Machine-learning estimates, not calculations

ML-r²SCAN+rVV10 predicts that a film of orthorhombic SiSe2(110) on tetragonal TmOI(001) has a work per unit area to separate the interface into two free surfaces of 0.15 J m-2.
ML-r²SCAN+rVV10 gives a film of hexagonal NiSb(10-10) on W(110) [Im-3m] a work per unit area to separate the interface into two free surfaces of 2.7 J m-2.